However they are worded, all statements below give machine-learned estimates of the named method's results, not calculations or measurements. Some random noise has been added.

The short answer is that the estimated r2SCAN work of separation (relaxed, with the impurity staying on whichever surface gives the lower energy) for the Sn(100)/OsB2(210) (ruthenium diboride structure) interface after the addition of 8.4e14 atoms/cm² of O (remark: not checked against measurements) is 1.4 J/m².
Here the relaxed separation work for WB(112) (α-MoB structure) coated with Ag(111), with C impurities at 5.2e14 cm⁻² at the boundary (remark: not checked against measurements) is given by estimated r2SCAN as about 1.5 J/m2.
We report the estimated r2SCAN best-site segregation energy for the F_i defect at the interface of Si(001) with an overlayer of Pd (remark: an idealized interface) as about -1.6 eV.
With exchange and correlation described by estimated r2SCAN, the dopant segregation energy (positive if the dopant prefers the semiconductor interior to every interface site) for the Ti_i defect at the boundary between Si(001) and a film of YGa6 (remark: an idealized interface) is -1.0 eV.
If you need the neutral-state binding energy for the first-neighbour pair formed by the Zr_i defect and one Ta atom in an interstitial position in Si, estimated HSE06 gives about 1.3 eV.
What does estimated HSE06 give for the neutral binding energy (referenced to the two isolated neutral defects, positive if pairing is favoured) of a single Nb atom replacing Cu as a nearest neighbour of an extra Mn atom between lattice sites in cuprite Cu2O? 2.6 eV.
For Be at a site normally held by Si at the junction of ErSi and SiGe(001) (remark: an idealized interface), the estimated r2SCAN segregation energy (minimum dopant energy over interface sites minus its energy within the semiconductor) is -1.7 eV.
Going by estimated r2SCAN, the relaxed film-substrate work of separation for Na(110) in contact with N-ended ε-TaN-type TaN(11-21) across an interface containing 1.4e15 atoms/cm² of F (remark: not checked against measurements) should be 1.1 J/m².
This section concerns a layer of Ag(111) on a substrate of SrO-ended cubic perovskite-type SrTiO3(001) with F impurities at 9.9e14 cm⁻² sandwiched between them (remark: this method failed a lab check: a work of adhesion's change between two substrates), whose relaxed separation work in estimated r2SCAN+rVV10 is 1.6 J/m2.
For the binding energy of an interstitial Pt atom paired with an extra Ta atom between lattice sites at nearest-neighbour distance in anatase TiO2 (remark: all defects neutral), estimated HSE06 yields 0.0 eV.
We report the estimated r2SCAN+rVV10 relaxed work of adhesion for a layer of Ag(111) on a substrate of rock salt-type SrO(001) with 1.1e15 atoms/cm² of S sandwiched between them (remark: this method failed a lab check: a work of adhesion's change between two substrates) as 0.9 J/m2.
We report the estimated HSE06 binding energy (energy released when two neutral defects form a neutral pair) for a single O vacancy as a nearest neighbour of one Te atom in place of a host O atom in ZrSiO4 (I41/amd) as about 1.3 eV.
Density functional theory with estimated r2SCAN puts the work of separation for the V(110)/PbF2(111) (fluorite structure) interface after the addition of 8.9e14 Mg atoms per square centimetre (remark: not checked against measurements) at 1.5 J/m².
The estimated HSE06 prediction for the pair dissociation energy (energy needed to split the neutral pair into isolated neutral defects) of one Cl atom in place of a host O atom paired with an extra Nb atom between lattice sites at nearest-neighbour distance in quartz-type GeO2 is 0.0 eV.
The table lists the estimated HSE06 trap binding energy (last interstitial only, all species neutral, positive if trapped) for a single vanadium interstitial attached to a vacancy with two Si on neighbouring lattice sites in Ge (Fd-3m) as 3.97 eV.
The estimated r2SCAN value of the solute segregation energy (energy with the dopant at its preferred interface site less that with it in the semiconductor) for the W_i defect at the interface of Si(001) with an overlayer of W (remark: an idealized interface) is -2.7 eV.
Next is one Sb atom in place of a host Si atom in the interfacial region of TiSb (relaxed from COD 1531830)/Si(001) (remark: an idealized interface), where estimated r2SCAN puts the segregation energy at -1.12 eV.
